* Hf0.3Al0.27Y0.26Si0.17O1.283N0.301 glass: ML-r²SCAN+rVV10 (remark: a learned potential made the glass) material density 5.80 g/cm³
* a-Al<sub>25.6</sub>Si<sub>8.8</sub>Li<sub>3.2</sub>Sr<sub>2.4</sub>O<sub>60</sub>: ML-r²SCAN+rVV10 (remark: a learned potential made the glass) material density 2.93 g/cm³
* amorphous Sn54In23Zn13Si10 oxide: ML-r²SCAN+rVV10 (remark: a learned potential made the glass) material density 6.17 g/cm³
* (TeO2)0.81(TiO2)0.19 glass: ML-r²SCAN+rVV10 (remark: a learned potential made the glass) material density 5.29 g/cm³
* (SiO2)0.824(Al2O3)0.176 glass: ML-r²SCAN+rVV10 (remark: a learned potential made the glass) material density 2.36 g/cm³
* In21Ge42Se37 glass: ML-r²SCAN+rVV10 (remark: a learned potential made the glass) material density 5.36 g/cm³
* (CaO)0.692(BaO)0.209(Nb2O5)0.099 glass: ML-r²SCAN+rVV10 (remark: a learned potential made the glass) material density 3.93 g/cm³
* Ge30Sb31Se39 glass: ML-r²SCAN+rVV10 (remark: a learned potential made the glass) material density 5.24 g/cm³